Properties predicted by machine learning for real and hypothetical materials:

CMo2N3Ta3 [P3m1] / ML-r2SCAN / modulus of rigidity (G): 205 GPa
Hf3MgN4 [C2/m] / ML-r2SCAN / modulus of rigidity (G): 185 GPa
Ga17Ir2Os6Sc10Zn2 [Pmmm] / ML-r2SCAN / modulus of rigidity (G): 72 GPa
CoMgPdSn [F-43m] / ML-r2SCAN / modulus of rigidity (G): 57 GPa
ordered FrK0.25Na1.75NbO4 [C2/c] / ML-r2SCAN / modulus of rigidity (G): 16.7 GPa
Si33C31 [Pm] / ML-r2SCAN / modulus of rigidity (G): 191 GPa
C8Pu4Rh3Ru [Amm2] / ML-r2SCAN / modulus of rigidity (G): 82 GPa
HfTc4HgP8 [Pnnm] / ML-r2SCAN / modulus of rigidity (G): 95 GPa